Machine-learning estimates, not calculations

Compound  Functional  Remark  Result
TaN(10-10) (P-62m)/fcc Pd(111) interface  ML-r²SCAN+rVV10  -  ideal work of separation (W<sub>sep</sub>) 4.3 J/m^2
I41md TaAs(101) on Fm-3m CsF(100)  ML-r²SCAN+rVV10  this method failed a lab check: work of separation  ideal work of separation (W<sub>sep</sub>) 0.2 J/m^2
body-centered tetragonal In(110)/cubic RhSi(100) interface  ML-r²SCAN+rVV10  -  ideal work of separation (W<sub>sep</sub>) 1.8 J/m^2
hexagonal NiAs(10-10)/chalcopyrite CuInTe<sub>2</sub>(110) interface  ML-r²SCAN+rVV10  this method failed a lab check: work of separation  ideal work of separation (W<sub>sep</sub>) 0.6 J/m^2
L12 VIr<sub>3</sub>(110)/L12 NbRh<sub>3</sub>(100) interface  ML-r²SCAN+rVV10  -  ideal work of separation (W<sub>sep</sub>) 5.9 J/m^2
orthorhombic Mo<sub>2</sub>C(010)/trigonal IrGe<sub>4</sub>(0001) interface  ML-r²SCAN+rVV10  -  ideal work of separation (W<sub>sep</sub>) 3.4 J/m^2
P63mc MoN(11-20) on Ibam SiS2(100)  ML-r²SCAN+rVV10  this method failed a lab check: work of separation  ideal work of separation (W<sub>sep</sub>) 0.9 J/m^2
P63/mmc TiSe(10-10) on F-43m BAs(110)  ML-r²SCAN+rVV10  this method failed a lab check: work of separation  ideal work of separation (W<sub>sep</sub>) 0.8 J/m^2
hexagonal AuSn(10-10)/hexagonal Mg(0001) interface  ML-r²SCAN+rVV10  -  ideal work of separation (W<sub>sep</sub>) 1.4 J/m^2
Ni(111) on ZrO2(−111) (baddeleyite structure)  ML-r²SCAN+rVV10  this method failed a lab check: a work of adhesion's change between two substrates  separation work 1.5 J/m^2
body-centered tetragonal In(001)/delafossite PtCoO<sub>2</sub>(11-20) interface  ML-r²SCAN+rVV10  -  ideal work of separation (W<sub>sep</sub>) 2.1 J/m^2
D03 Fe<sub>3</sub>Al(110)/cubic BaMoO<sub>3</sub>(110) interface  ML-r²SCAN+rVV10  -  ideal work of separation (W<sub>sep</sub>) 2.5 J/m^2
Fm-3m Au(110) on I4/mcm Pt3Ge(101)  ML-r²SCAN+rVV10  -  ideal work of separation (W<sub>sep</sub>) 2.5 J/m^2
Cmcm CaAg(001) on Pnma LaScO3(001)  ML-r²SCAN+rVV10  this method failed a lab check: work of separation  ideal work of separation (W<sub>sep</sub>) 1.4 J/m^2
trigonal Li<sub>2</sub>ZrF<sub>6</sub>(10-10)/orthorhombic AlGaN<sub>2</sub>(010) [wurtzite (10-10)] interface  ML-r²SCAN+rVV10  -  ideal work of separation (W<sub>sep</sub>) 1 J/m^2
tetragonal CrO<sub>2</sub>(110)/α-Pt<sub>2</sub>Si(101) interface  ML-r²SCAN+rVV10  -  ideal work of separation (W<sub>sep</sub>) 1.4 J/m^2